crystal; space group; case; functional; remark; result
InAlAs2(110) with a Re2P overlayer; -; -; ML-r2SCAN with HSE06 band edges; this method failed a lab check; E_c − E_F at the interface 0.44 eV
Ti5Si5Se4La; Pnma; (101) surface; an ML model of the study of adsorption in HSE06 (starting from r2SCAN's structures); -; E_ads(Cl) from HSE06 -2.19 eV
Cr(110)/1L ZrNCl; -; -; ML-r2SCAN+rVV10 with HSE06 band edges; this method failed a lab check; E_c − E_F at the interface -0.08 eV
AgMg3Sb3(110) surface; Cm, monoclinic; -; ML-r2SCAN+rVV10; -; electron work function 4.42 eV
PdAgGa2Sr3Ba8; P1, triclinic; -; ML-r2SCAN meta-GGA; -; bulk resistivity at room temperature 146 micro-ohm cm
Sc4Sb3S; Cmmm, orthorhombic; -; ML-r2SCAN meta-GGA; -; estimated bandgap 0.00 eV
ZrBa4As4; P42/nmc, tetragonal; -; ML-r2SCAN+rVV10; -; hole effective mass 0.96 m_e
Pbam Bi2Al4O9(100) on P63/mmc WS2(0001); -; -; ML-r2SCAN+rVV10 with HSE06 band edges; -; ΔE_v (Bi2Al4O9 relative to WS2) -0.21 eV
N-terminated diamond(001) with a Ta2Si overlayer; -; -; ML-r2SCAN with HSE06 band edges; this method failed a lab check; E_c − E_F at the interface 3.36 eV
Ni4GeSi; P-6m2; (10-11) surface; ML-r2SCAN meta-GGA; -; electron work function 4.69 eV
Al0.25Ga0.75As0.4375Sb0.5625/Zn0.375Mg0.625Se on AlAs0.25Sb0.75(001); -; -; ML-HSE06 with spin–orbit coupling; this method failed a lab check; ΔE_c (Zn0.375Mg0.625Se relative to Al0.25Ga0.75As0.4375Sb0.5625) 0.18 eV
Ga(010) on TeO2(101); -; -; ML-r2SCAN+rVV10 with HSE06 band edges; -; E_c − E_F at the interface 1.52 eV
amorphous Al24Sb36Te40; -; -; ML-r2SCAN+rVV10; a learned potential made the glass; E 30.7 GPa
Sb(0001) on Sc2Si2O7(110); -; -; ML-r2SCAN+rVV10 with HSE06 band edges; -; E_c − E_F at the interface 2.29 eV
Sn2K3CsAs4(100) surface; C2/c, monoclinic; from the bulk band edges; ML-HSE06 hybrid DFT; -; ionization potential 2.87 eV
Al8Mg3K; P3m1, trigonal; -; ML-r2SCAN meta-GGA; -; G 28.0 GPa
amorphous Ge22As12S50Se16; -; -; ML-r2SCAN+rVV10; a learned potential made the glass; E 14.2 GPa
amorphous HfO2 with a crystalline Hf3InN4 overlayer, interfacial oxygen 7 nm⁻²; -; -; ML-r2SCAN meta-GGA; a learned potential made the glass; unrelaxed interfacial separation energy per unit area 4.83 J/m^2
Fe2TiP2; P-3m1, trigonal; -; ML-r2SCAN meta-GGA; -; ω_p 2.59 eV
InGaAs (In fraction 0.5)/HgMgSe (Hg fraction 0.3125) heterojunction grown on InSb(110); -; -; ML-HSE06 with spin–orbit coupling; this method failed a lab check; ΔE_v (In0.5Ga0.5As relative to Hg0.3125Mg0.6875Se) 1.01 eV
Sn2ZnCdAs4; I-4, tetragonal; at 300 K; ML-r2SCAN meta-GGA; -; κ_L (isotopically pure) 10.6 W/m-K
Al2ZnSrS5; P21212, orthorhombic; Zn interstitial migration, ion charge: 1, path: the easiest; ML-r2SCAN+rVV10 on a learned potential's paths; -; E_m 0.58 eV
AlTa2AsO8; R3m, rhombohedral; -; ML-HSE06 with spin-orbit coupling where it matters, over all directions; -; CBM effective mass 1.46 m_e
non-crystalline Ga–Sb–Te–Se (14 at.% Ga, 8 at.% Sb, 60 at.% Te and 18 at.% Se); -; -; ML-HSE06 hybrid DFT; a learned potential made the glass; estimated gap without tail states 1.30 eV